Estimated by a model fitted to DFT

surrogate r2SCAN+rVV10 predicts that Fm-3m ThGe(100) on I-42d CdSnP2(100) (remark: this method failed a lab check: work of separation) has an ideal work of separation of 1.38 J/m2.

surrogate r2SCAN+rVV10 gives Li (100)/Sr (10$\bar{1}$0) an ideal work of separation of 0.77 J/m2.